These calculated values have been blurred a little, so none is exact.

Note on Ta-doped Au at 700 K: intergranular segregation free energy with approximate r2SCAN is about -0.12 eV.
The intergranular segregation free energy obtained with approximate r2SCAN for Sb-doped Ni at 600 K is about -0.79 eV.
Method: approximate r2SCAN; property: intergranular segregation free energy; structure: Ir-doped Cu at 750 K; value: about -0.3 eV.
For the intergranular segregation free energy for Ag in Al at 450 K, the approximate r2SCAN value is about -0.22 eV.
In approximate r2SCAN, the intergranular segregation free energy associated with La in Ni at 900 K is -2.1 eV.
Based on approximate r2SCAN, the intergranular segregation free energy for Bi in Pt at 600 K is estimated at -0.6 eV.
Approximate r2SCAN predicts the intergranular segregation free energy for Au-doped Pt at 500 K to be -0.19 eV.
Note that the approximate r2SCAN intergranular segregation free energy for Zr-doped Ni at 900 K is about -0.9 eV.
The entry for S in Ti at 600 K records the approximate r2SCAN intergranular segregation free energy as -0.3 eV.
Our approximate r2SCAN estimate of the intergranular segregation free energy for Cu-doped Al at 600 K is -0.3 eV.
The table lists the approximate r2SCAN intergranular segregation free energy for F in Rh at 550 K as about -1.20 eV.
The approximate r2SCAN number for the intergranular segregation free energy of Zn in Rh at 450 K is about -0.14 eV.
The approximate r2SCAN data give the intergranular segregation free energy for O-doped Cu at 600 K as about -0.60 eV.
Here the intergranular segregation free energy for Bi-doped Ti at 450 K is given by approximate r2SCAN as about -0.6 eV.
Modelling Hf in hcp Co at 600 K with approximate r2SCAN, one finds that the intergranular segregation free energy is about -0.41 eV.
